Formula; Symmetry; Theory; Remark; Result
ZnCd2HgS4; P-43m; ML-GW (G0W0 from r2SCAN); -; predicted band gap with SOC 1.97 eV
barium silver germanide (BaAg4Ge2); Cmmm; ML-r²SCAN; -; magnetization M 0.000 μ_B/atom
amorphous Fe51H49 at 2.417 g/cm³; -; ML-r2SCAN+rVV10; "a learned potential made the glass; the potential biases the coordination"; average coordination number Z 7.8
intermetallic Mg2Al6ZnGa3; P4/mmm; ML-r²SCAN; -; optical reflectivity R at 633 nm 81.6 %